BaPd2S4 (space group P21/m), F_S
functional: ML-r²SCAN with HSE06 band edges
remark: further charges may be stable
transition level above valence band (0/-1): 0.86 eV

tetragonal lithium metaborate, As_O
functional: ML-HSE
remark: further charges may be stable
transition level above valence band (0/-1): 4.90 eV

TiO2 (space group P21/c), V on Ti's site
functional: ML-r²SCAN with HSE06 band edges
remark: further charges may be stable
transition level above valence band (0/-1): 2.50 eV

CoCN2 (space group I-42d), Ni on Co's site
functional: ML-r²SCAN with HSE06 band edges
remark: further charges may be stable
transition level above valence band (0/-1): 2.44 eV

Sc2Te3 (space group Fddd), Sb on Te's site
functional: ML-DD-RSH-CAM
remark: further charges may be stable
transition level above valence band (0/-1): 0.02 eV

K3NbSe4 (space group Pnma), Mn_Nb
functional: ML-r²SCAN+rVV10 with HSE06 band edges
remark: further charges may be stable
transition level above valence band (0/-1): 1.50 eV

gallium(II) sulfide (space group R-3m), N_S
functional: ML-r²SCAN+rVV10 with HSE06 band edges
remark: further charges may be stable
transition level above valence band (0/-1): 0.48 eV

Hf2Zn4SiGeN8 (space group P-1), Nb_Hf
functional: ML-HSE
remark: further charges may be stable
transition level above valence band (0/-1): 3.20 eV

aluminum monoselenide (space group P63/mmc), V_Al
functional: ML-r²SCAN+rVV10 with HSE06 band edges
remark: further charges may be stable
transition level above valence band (0/-1): 0.33 eV

Ga2SiSe (space group Cm), Si_Se
functional: ML-HSE
remark: further charges may be stable
transition level above valence band (0/-1): 0.17 eV

Al8InTe4P9 (space group P1), Mg_In
functional: ML-DD-RSH-CAM
remark: further charges may be stable
transition level above valence band (0/-1): 0.28 eV

LN (space group R-3), H_i
functional: ML-DD-RSH-CAM
remark: further charges may be stable
transition level above valence band (0/-1): 5.52 eV

cubic aluminum antimonide, Mg_Al
functional: ML-HSE
remark: further charges may be stable
transition level above valence band (0/-1): 0.05 eV

Ba2Sr3O5 (space group C2/m), Al_Sr
functional: ML-r²SCAN with HSE06 band edges
remark: further charges may be stable
transition level above valence band (0/-1): 4.06 eV

potassium aluminum hydride (space group Pnma), V_H
functional: ML-DD-RSH-CAM
remark: further charges may be stable
transition level above valence band (0/-1): 6.27 eV

CuTeF6 (space group P-1), Cu_F
functional: ML-HSE
remark: further charges may be stable
transition level above valence band (0/-1): 2.22 eV

Ca4SiN4 (space group P21/c), C_N
functional: ML-HSE
remark: further charges may be stable
transition level above valence band (0/-1): 1.59 eV

AgMg2AlTe4 (space group I-42m), V_Ag
functional: ML-r²SCAN+rVV10 with HSE06 band edges
remark: further charges may be stable
transition level above valence band (0/-1): 0.28 eV

Er3CuSnS7 (space group P63), Ir_Sn
functional: ML-DD-RSH-CAM
remark: further charges may be stable; 4f levels left out
transition level above valence band (0/-1): 1.33 eV

ZnGeF4 (space group Cc), V_Zn
functional: ML-HSE
remark: further charges may be stable
transition level above valence band (0/-1): 1.36 eV

CaCuAs (space group P63/mmc), Zn_Cu
functional: ML-r²SCAN with HSE06 band edges
remark: further charges may be stable
transition level above valence band (0/-1): 0.38 eV

yttrium oxyfluoride (space group P21/c), Mg_Y
functional: ML-r²SCAN with HSE06 band edges
remark: further charges may be stable
transition level above valence band (0/-1): 1.31 eV

ZnFe3Te4 (space group P-43m), Li_Zn
functional: ML-r²SCAN with HSE06 band edges
remark: further charges may be stable
transition level above valence band (0/-1): 0.22 eV

Bi2P4O13 (space group C2/c), V_O
functional: ML-DD-RSH-CAM
remark: further charges may be stable
transition level above valence band (0/-1): 6.45 eV

lead(IV) sulfide (space group I-42d), V_S
functional: ML-DD-RSH-CAM
remark: further charges may be stable
transition level above valence band (0/-1): 1.40 eV

CsS3 (space group P-1), P_S
functional: ML-r²SCAN+rVV10 with HSE06 band edges
remark: further charges may be stable
transition level above valence band (0/-1): 1.34 eV

AgMgAsO4 (space group I-4), Ag_Mg
functional: ML-r²SCAN with HSE06 band edges
remark: further charges may be stable
transition level above valence band (0/-1): 2.13 eV

Rb4Au3Br (space group Cmcm), Br_i
functional: ML-DD-RSH-CAM
remark: further charges may be stable
transition level above valence band (0/-1): 0.61 eV

Ba3Lu4O9 (space group P-1), K on Ba's site
functional: ML-HSE
remark: further charges may be stable
transition level above valence band (0/-1): 0.47 eV

Zr3Sn2Se8 (space group C2/m), N on Se's site
functional: ML-r²SCAN+rVV10 with HSE06 band edges
remark: further charges may be stable
transition level above valence band (0/-1): 0.00 eV

MgSe2 (space group Pa-3), Ge on Se's site
functional: ML-r²SCAN with HSE06 band edges
remark: further charges may be stable
transition level above valence band (0/-1): 1.60 eV

triclinic CaSi2O5, Au_Si
functional: ML-r²SCAN with HSE06 band edges
remark: further charges may be stable
transition level above valence band (0/-1): 2.53 eV